Estimates for ideal, clean interfaces

Pmmn TaNi3(010) on Fd-3m Si(100) was studied in ML-estimated r2SCAN+rVV10 (remark: this method failed a lab check: work of separation), where its work of separation per unit area equals 4.3 J m-2.

Fm-3m RbBr(100) on Fm-3m NaH(100) was studied in ML-estimated r2SCAN+rVV10, where its work of separation per unit area equals 0.2 J m-2.